Formula & Space group & Case & Functional & Remark & Result \\
\hline
rhombohedral LiCoO₂(0001)/trigonal CaZn₂P₂(101̄1) interface & - & - & ML-r2SCAN+rVV10 with HSE06 band edges & - & band offset VBM(LiCoO$_2$) − VBM(CaZn$_2$P$_2$) -2.48 eV \\
Tb$_7$O$_5$F$_{11}$ & C2, no. 5 & - & ML-DFT (r2SCAN) & - & static relative permittivity 12.0 \\
SnP$_4$H$_{12}$Pb$_4$C$_7$O$_{12}$ & P2$_1$2$_1$2$_1$, no. 19 & - & ML-DFT (r2SCAN) & - & electronic contribution to the dielectric constant 3.47 \\
Al$_8$Si$_3$C$_9$ & R$\bar{3}$, no. 148 & - & ML-DFT (r2SCAN) & - & estimated E$_{gap}$ 1.61 eV \\
TiAlScO$_5$ & Pbca, no. 61 & Sc-site vanadium & ML-hybrid DFT (HSE06) & further charges may be stable & (-1/0) defect level above the top of the valence band 4.04 eV \\
SrRhGe3 & I4mm & (100) surface & ML-DFT (r2SCAN) & - & WF 3.81 eV \\
polar orthorhombic ZrO$_2$ & - & $\mathrm{Cl_{O}}$ & ML-r2SCAN with HSE06 band edges & further charges may be stable & (0/+1) defect level above the top of the valence band 4.90 eV \\
As$_2$SO$_6$ & P2$_1$2$_1$2, no. 18 & (101) face, from the bulk band edges & ML-DFT (r2SCAN) & - & ionization energy 7.54 eV \\
Pt$_3$Cu/amorphous ZrO$_2$, interfacial oxygen 4.5 nm⁻² & - & - & ML-DFT (r2SCAN) & a learned potential made the glass; this method failed a lab check & effective work function 5.78 eV \\
CaNi15O16 & Cmmm & - & ML-r2SCAN, quasi-harmonic to first order & - & α$_V$/3 at 300 K (r2SCAN) 9.8 ×10⁻⁶ K⁻¹ \\
amorphous Si$_{0.27}$Sb$_{0.64}$Se$_{0.09}$ & - & - & ML-r2SCAN+rVV10 & a learned potential made the glass & volumetric mass density 5.17 g cm⁻³ \\
Pt$_{15}$Mg$_4$Y & P4/mmm, no. 123 & - & ML-DFT (r2SCAN) & - & average linear thermal expansion coefficient at 300 K 10.6 ×10⁻⁶ K⁻¹ \\
MoNbSr$_2$O$_6$ & C2/m, no. 12 & - & ML-r2SCAN+U and HSE06 & - & electronic contribution to the dielectric constant 5.60 \\
PtTaAs$_3$O$_{12}$ & P1, no. 1 & - & ML-DFT (r2SCAN) & - & effective mass (holes) 7.7 m_0 \\
PbRhO$_4$B & Pnma, no. 62 & - & ML-DFT (r2SCAN) & - & m$_e$* 1.31 m_0 \\
Ag$_2$Ir$_3$FeMn$_2$ & P$\bar{4}$m2, no. 115 & (101) face & ML-RPBE & - & RPBE-calculated oxygen adsorption energy ΔE_O* -0.13 eV \\
Ru$_4$Ti$_5$Zr & P4/mmm, no. 123 & $\mathrm{V_{Ti}}$ (q = 0), Ti-rich & ML-DFT (r2SCAN) & - & E$_{form}$ 3.04 eV \\
O-terminated diamond(001)–LaZn interface & - & - & ML-r2SCAN with HSE06 band edges & this method failed a lab check & Schottky barrier height for electrons 4.10 eV \\
TcNi6Ga & P4/mmm & - & ML-DFT (r2SCAN) & - & estimated E$_{gap}$ 0.00 eV \\
WSO$_6$ & R$\bar{3}$, no. 148 & - & ML-hybrid DFT (HSE06) & - & estimated E$_{gap}$ 2.96 eV \\
Sr2AlO3F & P4/nmm & - & ML-DFT (r2SCAN) & - & ΔE$_f$ -3.43 eV per atom \\
GdSeF & P2$_1$3, no. 198 & - & ML-DFT (r2SCAN) & - & bulk modulus K 79 GPa \\
amorphous Y$_{0.1}$Ga$_{0.09}$Ge$_{0.29}$Te$_{0.15}$S$_{0.37}$ & - & - & ML-r2SCAN+D3 & a learned potential made the glass & formation energy -0.47 eV per atom \\
Ti$_3$Au/amorphous ZrO$_2$, interfacial oxygen 7 nm⁻² & - & - & ML-DFT (r2SCAN) & a learned potential made the glass & work of separation W$_{sep}$ without relaxation 3.79 J/m2 \\
phosphorus in nickel at 700 K & - & - & ML-DFT (r2SCAN) & - & grain boundary segregation free energy -1.02 eV \\
CuFe$_2$TiSrSb$_3$ & Cm, no. 8 & - & ML-DFT (r2SCAN) & - & bulk modulus K 64 GPa \\
Al$_6$IrCa & P4/mmm, no. 123 & - & ML-DFT (r2SCAN) & - & resistivity ρ at 300 K 14.7 μΩ-cm \\
orthorhombic Mo$_3$In$_2$O$_{12}$ & - & $\mathrm{O_{i}}$ & ML-hybrid DFT (HSE06) & further charges may be stable & (0/+1) defect level above the top of the valence band 1.32 eV \\
Cd$_3$MgSe$_4$ & P$\bar{4}$3m, no. 215 & - & an ML model of a calculation of effective masses (r2SCAN on HSE06's structure, without spin-orbit coupling) & - & average hole effective mass 0.92 m_0 \\
WO$_3$ & Ama2, no. 40 & (010) face, from the bulk band edges & ML-r2SCAN+rVV10 & - & ionization energy 8.31 eV \\
TiSn2O4 & P42/mbc & Te on O's site, in the growth that favours it most & ML-r2SCAN with HSE06 band edges & further charges may be stable & ΔH$_f$ (E$_F$ = E$_{VBM}$ + E$_g$/2) 2.14 eV \\
La0.5Y0.5ScO3/Ba0.5Pb0.5TiO3 on NaSbO3(001) & - & - & an ML model of a dielectric-dependent hybrid + SOC & this method failed a lab check & band offset CBM(Ba$_{0.5}$Pb$_{0.5}$TiO$_3$) − CBM(La$_{0.5}$Y$_{0.5}$ScO$_3$) -2.94 eV \\